# Surrogate-model predictions for known or invented materials (not simulated directly)

## largely disordered BaTi gate on a-HfO₂
ML-r²SCAN results
remark: a learned potential made the glass
W_sep (unrelaxed): 3.05 J/m²

## NCa gate on a-Al₂O₃
ML-r²SCAN results
remark: a learned potential made the glass
W_sep (unrelaxed): 2.19 J/m²

## WSi on amorphous SiO2
ML-r²SCAN results
remark: a learned potential made the glass
W_sep (unrelaxed): 0.49 J/m²

## TiTl gate on a-SiO₂
ML-r²SCAN results
remark: a learned potential made the glass
W_sep (unrelaxed): 0.27 J/m²

## HfW gate on a-HfO₂
ML-r²SCAN results
remark: a learned potential made the glass
W_sep (unrelaxed): 3.71 J/m²

## Al₃Sb gate on a-ZrO₂, with 4.5 O/nm² at the interface
ML-r²SCAN results
remark: a learned potential made the glass
W_sep (unrelaxed): 3.19 J/m²

## CrTa gate on a-HfSiO₄, with 2 O/nm² at the interface
ML-r²SCAN results
remark: a learned potential made the glass
W_sep (unrelaxed): 1.92 J/m²

## crystalline Y3AlC4 on amorphous Al2O3 with 4.5 O/nm² between them
ML-r²SCAN results
remark: a learned potential made the glass
W_sep (unrelaxed): 2.74 J/m²

## crystalline CoTaN₂ gate on a-HfO₂, with 4.5 O/nm² at the interface
ML-r²SCAN results
remark: a learned potential made the glass
W_sep (unrelaxed): 4.14 J/m²

## Hf3Pb on amorphous HfO2 with 4.5 O/nm² between them
ML-r²SCAN results
remark: a learned potential made the glass
W_sep (unrelaxed): 3.45 J/m²

## largely disordered CaMo gate on a-HfO₂
ML-r²SCAN results
remark: a learned potential made the glass
W_sep (unrelaxed): 3.37 J/m²

## Ru₃Au gate on a-Al₂O₃, with 7 O/nm² at the interface
ML-r²SCAN results
remark: a learned potential made the glass
W_sep (unrelaxed): 1.71 J/m²